Estimated by a model fitted to DFT

Within ML-predicted r²SCAN+rVV10, tetragonal BaAu$_2$O$_4$(100) on an orthorhombic BaCO$_3$(001) substrate is found to have a W$_{sep}$ of 0.7 J/m2. Within ML-predicted r²SCAN+rVV10, hexagonal Dy(0001) on a cubic SrTl(111) substrate is found to have a W$_{sep}$ of 1.7 J/m2. Within ML-predicted r²SCAN+rVV10, Fm-3m ZrB12(110) on R-3 ZnTiO3(10-14) (remark: this method failed a lab check: work of separation) is found to have a W$_{sep}$ of 2.3 J/m2. Within ML-predicted r²SCAN+rVV10, cubic ZrN(100) on a Pu2C3-type Y$_2$C$_3$(100) substrate is found to have a W$_{sep}$ of 1.7 J/m2. orthorhombic RuGa$_2$(111) on a cubic YNiBi(110) substrate was studied in ML-predicted r²SCAN+rVV10, where its W$_{sep}$ equals 1.9 J/m2. Within ML-predicted r²SCAN+rVV10, α-MoB(001) on a rhombohedral Y$_2$C(0001) substrate is found to have a W$_{sep}$ of 3.4 J/m2. Within ML-predicted r²SCAN+rVV10, Pnma Ni3B(011) on I41md NbP(103) is found to have a W$_{sep}$ of 3.9 J/m2. Within ML-predicted r²SCAN+rVV10, TiO2-terminated cubic perovskite-structured SrTiO$_3$(001) covered by Al$_3$Sc(111) (remark: this method failed a lab check: a work of adhesion's change between two substrates) is found to have a W$_{sep}$ of 1.5 J/m2. I41md NbP(001) on P63mc KSnAs(10-10) was studied in ML-predicted r²SCAN+rVV10 (remark: this method failed a lab check: work of separation), where its W$_{sep}$ equals 2.1 J/m2. Within ML-predicted r²SCAN+rVV10, hexagonal NbSi$_2$(0001) on a body-centered tetragonal In(101) substrate is found to have a W$_{sep}$ of 1.8 J/m2. tetragonal CsAgO(110) on an orthorhombic CaTiO$_3$(010) substrate was studied in ML-predicted r²SCAN+rVV10, where its W$_{sep}$ equals 0.5 J/m2. L12 NbIr$_3$(111) on a trigonal MgBr$_2$(0001) substrate was studied in ML-predicted r²SCAN+rVV10 (remark: this method failed a lab check: work of separation), where its W$_{sep}$ equals 0.4 J/m2.